Surrogate-model predictions

1. Li2Te(111)/Sb2S3(100): surrogate r2SCAN+rVV10 work of separation 0.31 J m⁻²
2. PbTe(111)/RuAl2(001): surrogate r2SCAN+rVV10 work of separation 1.01 J m⁻²
3. Co2MnGa(110)/InGaSb2(100) [zincblende (110)]: surrogate r2SCAN+rVV10 (remark: this method failed a lab check: work of separation) work of separation 1.76 J m⁻²
4. Ba2In2O5(100)/cubic GeTe(100): surrogate r2SCAN+rVV10 work of separation 1.76 J m⁻²
5. TiC(110) (rock salt type) with a Mg(0001) overlayer: surrogate r2SCAN+rVV10 (remark: this method has passed no lab check, and failed one on pairs that react) work of separation 2.9 J m⁻²
6. Cmce Ba2PdF6(100) on Fm-3m BaO(100): surrogate r2SCAN+rVV10 work of separation 0.59 J m⁻²
7. P63/mmc Ti2GaN(10-11) on F-43m ZrCoBi(100): surrogate r2SCAN+rVV10 (remark: this method failed a lab check: work of separation) work of separation 2.24 J m⁻²
8. NiSi2(110)/PaAs(100): surrogate r2SCAN+rVV10 work of separation 1.85 J m⁻²
9. Nb3B2(111)/Bi(0001): surrogate r2SCAN+rVV10 work of separation 2.02 J m⁻²
10. NaH(100)/FeSi(110): surrogate r2SCAN+rVV10 work of separation 0.62 J m⁻²
11. Ru(0001)/CaCN2(11-20): surrogate r2SCAN+rVV10 (remark: this method failed a lab check: work of separation) work of separation 1.07 J m⁻²
12. Pm-3m ThRh3(100) on Fm-3m NiO(100): surrogate r2SCAN+rVV10 (remark: this method failed a lab check: work of separation) work of separation 2.23 J m⁻²
13. WSi2(001)/Zr2Se(010): surrogate r2SCAN+rVV10 work of separation 3.17 J m⁻²
14. HgCdO2(11-1)/K2Se3(010): surrogate r2SCAN+rVV10 work of separation 0.69 J m⁻²
15. Pd(111)/AlN(10-10): surrogate r2SCAN+rVV10 (remark: this method failed a lab check: work of separation) work of separation 2.58 J m⁻²
16. NbB(010)/Ir(110): surrogate r2SCAN+rVV10 work of separation 5.72 J m⁻²
17. KHoS2(0001)/MgBr2(0001): surrogate r2SCAN+rVV10 work of separation 0.19 J m⁻²
18. P6/mmm VB2(10-12) on I-4 ZnGa2Te4(001): surrogate r2SCAN+rVV10 (remark: this method failed a lab check: work of separation) work of separation 2.2 J m⁻²
19. Ti2GaC(0001)/ScSi(010): surrogate r2SCAN+rVV10 work of separation 2.86 J m⁻²
20. Cu(111) on Zr-ended SrZrO3(010) (orthorhombic perovskite structure): surrogate r2SCAN+rVV10 (remark: this method failed a lab check: a work of adhesion's change between two substrates) work of separation 1.15 J m⁻²
21. NiGe(011)/SrMg2As2(10-11): surrogate r2SCAN+rVV10 (remark: this method failed a lab check: work of separation) work of separation 1.1 J m⁻²
22. PtAl(110)/Bi(01-12): surrogate r2SCAN+rVV10 work of separation 1.8 J m⁻²
23. CoSi(100)/BaMg2As2(10-11): surrogate r2SCAN+rVV10 (remark: this method failed a lab check: work of separation) work of separation 1.58 J m⁻²
24. Rh2P(111)/Fe(100): surrogate r2SCAN+rVV10 work of separation 3.18 J m⁻²
25. F-43m LuNiSb(110) on Pm-3m K3OI(110): surrogate r2SCAN+rVV10 work of separation 0.83 J m⁻²
26. YPt3(100)/hexagonal Co(0001): surrogate r2SCAN+rVV10 work of separation 3.81 J m⁻²
27. RbO(001)/monoclinic ZrO2(111): surrogate r2SCAN+rVV10 work of separation 0.33 J m⁻²
28. VB2(10-12)/AgCd2GaS4(100): surrogate r2SCAN+rVV10 (remark: this method failed a lab check: work of separation) work of separation 2.07 J m⁻²
29. Ru4Si3(010)/ScAlN2(010) [wurtzite (10-10)]: surrogate r2SCAN+rVV10 (remark: this method failed a lab check: work of separation) work of separation 2.32 J m⁻²
30. HfMo2(110)/LaCuO3(11-20): surrogate r2SCAN+rVV10 work of separation 6.22 J m⁻²
31. P63mc Ru7B3(11-20) on P63/mmc Mo2GaC(10-10): surrogate r2SCAN+rVV10 work of separation 3.91 J m⁻²
32. Ni2In3(01-11)/CaTe(100): surrogate r2SCAN+rVV10 (remark: this method failed a lab check: work of separation) work of separation 0.61 J m⁻²